Estimated by a model fitted to DFT

With ML-HSE06, we obtain for a S_O substitution beside P replacing a Si atom in orthorhombic Si2N2O a binding energy in the neutral charge state of 1.09 eV.
Calculations on C substituting for O and the Sc_Al substitutional defect side by side in theta-Al2O3 in C2/m with ML-estimated HSE06 yield a binding energy associated with C_O(-1) + Sc_Al(0) → C_O–Sc_Al(-1) of 0.02 eV.
Calculations on C_Si with a neighbouring V_Si in NiSi in Pnma (orthorhombic) with ML-r2SCAN yield a diffusion barrier of 1.21 eV.
Calculations on interstitial Se atoms carrying total charge 0 in CdTe (zinc-blende) with ML-r2SCAN yield an energy barrier for diffusion (excluding formation) of 0.61 eV.
With surrogate HSE06, we obtain for a single Ta atom replacing W as a nearest neighbour of the Li interstitial in bulk 2H-WSe2 a pair binding energy (Ta_W(-1) + Li_i(+1) → Ta_W–Li_i(0)) of 0.41 eV.
Calculations on the -1 state of F substituting P and migrating via a P vacancy in GaP in F-43m (zinc-blende) with surrogate r2SCAN yield a kinetic barrier to long-range diffusion of 2.59 eV.
Calculations on an Al atom occupying a Zn site paired with a Co_i interstitial in ZnTe in F-43m with surrogate HSE06 (remark: shallow levels aren't counted) yield a +2/+1 charge-state transition energy above the VBM of 1.63 eV.
With estimated HSE06, we obtain for Si substituting for N immediately neighbouring the Nb-on-Si substitution in beta-Si3N4 a binding energy of the complex formed via Nb_Si(-3) + Si_N(-1) → Nb_Si–Si_N(-4) of 0.81 eV.
With ML-HSE06, we obtain for the nearest-neighbour configuration of interstitial Cr and an empty O lattice site in anatase TiO2 in I41/amd (remark: shallow levels aren't counted) a E(+3/+2) − E_VBM of 3.15 eV.
With ML-estimated HSE06, we obtain for a complex of one K atom in an interstitial position and As occupying one Si site at nearest-neighbour separation in low quartz (SiO2) (remark: shallow levels aren't counted) a +2/+1 charge-state transition energy above the VBM of 2.9 eV.
Calculations on Ga on N's site next to a vacancy of Al in wurtzite AlN with ML-predicted HSE06 yield a binding energy (positive if they attract) (Ga_N(+1) + v_Al(0) → Ga_N–v_Al(+1)) of 6.67 eV.
With ML-predicted r2SCAN, we obtain for substitutional Cd on the C sublattice diffusing with a C vacancy [-4] in SiC (4H) an energy barrier for diffusion (excluding formation) of 4.37 eV.